Predictions of a model fitted to DFT for known or invented materials:

Crystal; Symmetry; Case; Theory; Remark; Result
Ca3Hf2N6Nb(22-1) surface; No. 12; -; ML-r2SCAN; -; adsorption energy of NH3 by r2SCAN -0.83 eV
K3Pb2Sb4Sc6(001) surface; No. 12; -; ML-r2SCAN+rVV10; -; work function 1.90 eV
O8Ta2ZnZr; No. 2; -; ML-r2SCAN; -; static permittivity 27.2
CaSnF4; P4/nmm; F vacancy; ML-HSE06; further charges may be stable; transition level above valence band (+1/0) 3.50 eV
1L PdSe2 on an Ir(100) electrode; -; -; ML-r2SCAN+rVV10 with HSE06 band edges; this method failed a lab check; electron barrier 1.02 eV
YTe/GaSb(100) contact; -; -; ML-r2SCAN; -; interface energy -0.16 J/m²
amorphous SiO2/HfO2 gate stack with 3.6×10¹⁴ cations/cm² in its 50% Nb–50% W oxide dipole layer; -; -; ML-r2SCAN; "a learned potential made the glass; this method failed a lab check; the HfO2 is largely crystalline"; threshold shift -0.215 V
Ba0.5Pb0.5Hf0.25Sn0.75O3/K0.5Ag0.5Ta0.25Nb0.75O3 on BiScO3(001); -; -; an ML model of a dielectric-dependent hybrid+SOC; this method failed a lab check; electron barrier from the first layer into the second -1.36 eV
Pmmn Ag3Sn(001) on F-43m InP(111)B; -; -; ML-r2SCAN+rVV10; this method failed a lab check; work of separation 1.22 J/m²
Se8V5; No. 12; -; ML-r2SCAN; without LO-TO splitting; top optical phonon 309 cm-1
cobalt-molybdenum-phosphorus-carbon metallic glass (77 at.% Co, 12 at.% Mo, 8 at.% P and 3 at.% C); -; -; ML-r2SCAN; "a learned potential made the glass; the modulus is about 15% above a fully relaxed glass's"; Young's modulus 163 GPa
Mo3Sr/Al2O3 interface, interfacial oxygen 2 nm⁻²; -; -; ML-r2SCAN; a learned potential made the glass; unrelaxed work of separation 2.32 J/m²
C3GaN6Sb2SiTa3; No. 31; -; ML-r2SCAN; -; energy of formation -0.67 eV/atom
BrIIn2S2; No. 8; -; ML-HSE06; -; predicted band gap 2.17 eV
AuPt2Y3; No. 123; -; ML-r2SCAN; -; energy of formation -1.15 eV/atom
NOPbRb; No. 29; -; ML-HSE06; -; predicted band gap 1.53 eV
CdZnGe2As4; I-4; at 300 K; ML-r2SCAN; -; isotopically pure lattice thermal conductivity 10.3 W/(m K)
Mn4N12OP6; No. 217; -; ML-r2SCAN and HSE06; -; electronic permittivity 4.07
amorphous germanium-antimony-sulfur (8 at.% Ge, 18 at.% Sb and 74 at.% S); -; -; an ML model of a learned potential; -; density 3.09 g/cm³
R-3c Ga2O3(10-11)/P21/c Ag2SiS3(001) junction; -; -; ML-r2SCAN+rVV10 with HSE06 band edges; -; valence offset (film less substrate) -2.61 eV
Cl2I2Ta; No. 71; substitutional S on the Cl site; ML-r2SCAN+rVV10 with HSE06 band edges; further charges may be stable; transition level above valence band (+1/0) 0.47 eV
a-Sn14.4In11Al8.3Zn4.2O62; -; -; ML-r2SCAN+rVV10; a learned potential made the glass; density 6.00 g/cm³
CdHf3O10V3(2-1-16) surface; No. 148; from the bulk band edges; ML-r2SCAN; -; ionization energy 3.50 eV
Ge8In2Mg3Y6; No. 123; -; ML-r2SCAN; -; shear modulus 40.9 GPa